HfZr5Pd6 (space group C2/m); ML-r2SCAN; N(E_F): 0.7 per eV per atom
Ba14MgTi7Ge21Rh30W (space group P-6); ML-r2SCAN; reflectance (λ = 650 nm): 50 %